Calculated results with some random noise added

compound, symmetry, system, functional, remark, result
SiC, F-43m, "Te migration by the vacancy mechanism, 3C, on Si's site, paired with a vacancy of Si, charge 0", approximate HSE06, "r2SCAN's barrier changed by +0.47 eV from the smaller supercell to the larger, so it may not be converged in the cell's size; The program warned of excitonic_instability at the lowest form or on the highest hop, so an electronic state may not be the lowest; At the highest saddle the closed shell isn't the lowest electronic state", migration barrier (in all three dimensions) 5.93 eV
Au, -, "vacancy-mediated Ga_Au (V_Au partner), fcc", approximate r2SCAN, -, energy barrier for diffusion (excluding formation) (in all three dimensions) 0.01 eV
InP, F-43m, "Sb_int^+3, zinc-blende", approximate HSE06, -, migration enthalpy (in all three dimensions) 0.65 eV
rock-salt MgO, -, B in interstitial configuration carrying total charge +3, approximate r2SCAN, -, hopping barrier for long-range diffusion (in all three dimensions) 2.83 eV
monoclinic HfO2, -, diffusing As interstitials [+3], approximate r2SCAN, -, migration barrier (along [1 0 1]) 3.72 eV
SnO2, -, "W_Sn bound to a nearest-neighbour Sn vacancy [-2], rutile", approximate r2SCAN, -, energy barrier for diffusion (excluding formation) (along [0 0 1]) 3.82 eV
SiGe, -, "interstitial Cu atom [+1], ordered zinc-blende", approximate r2SCAN, "The lowest form's or the saddle's largest moves, in the smaller cell and then in HSE06, add up to over 0.8 Å, so HSE06's value is less sure", kinetic barrier to long-range diffusion (in all three dimensions) 0.25 eV
bixbyite In2O3, -, "Fe_int with charge +2, unpaired electrons: 4", approximate HSE06, -, kinetic barrier to long-range diffusion (in all three dimensions) 1.22 eV
rhombohedral YOF, -, Ti interstitial [+4], approximate r2SCAN, "r2SCAN's barrier changed by +0.55 eV from the smaller supercell to the larger, so it may not be converged in the cell's size; In r2SCAN a form with the displaced host atom further from the guest, or the host further rearranged, lies up to 0.8 eV below the lowest compact form; In r2SCAN the search met a form with two or more host atoms on other elements' sites, 3.5 eV under the path's top; The r2SCAN search in 96 sites also met a path whose top is at only about 2.0 eV", migration barrier (within the (0 0 1) plane) 2.53 eV
C54 TiSi2, -, B_Si + V_Si complex, approximate r2SCAN, -, migration energy (along [1 1 0]) 0.88 eV
Y2O3, Ia-3, "Ni migration by the interstitial mechanism, bixbyite, charge 0", approximate r2SCAN, -, hopping barrier for long-range diffusion (in all three dimensions) 1.41 eV
Rh, Fm-3m, "H migration by the interstitial mechanism, fcc", approximate r2SCAN, -, migration energy (in all three dimensions) 0.34 eV
TiO2, -, "Ag_i [+2], anatase, unpaired electrons: 1", approximate r2SCAN, -, migration barrier (in all three dimensions) 1.11 eV
α-Al2O3, -, "Ar on interstitial sites, q = 0", approximate HSE06, "The lowest form's or the saddle's largest moves, in the smaller cell and then in HSE06, add up to over 0.8 Å, so HSE06's value is less sure", hopping barrier for long-range diffusion (within the (0 0 1) plane) 0.69 eV
GeO2, P42/mnm, "P atom at an interstitial site in the +5 charge state, rutile", approximate HSE06, "r2SCAN's barrier changed by +0.40 eV from the smaller supercell to the larger, so it may not be converged in the cell's size", activation energy for migration (along [0 0 1]) 1.68 eV
zinc-blende CdTe, -, vacancy-assisted Na on Cd sites (with V_Cd) carrying total charge -3, approximate HSE06, "The guest and the vacancy have formal charges of one sign, so they may repel, and be kept together only by the definition; In r2SCAN a form with the empty site further from the guest, or the host further rearranged, lies up to 0.2 eV below the lowest compact form", migration barrier (in all three dimensions) 0.9 eV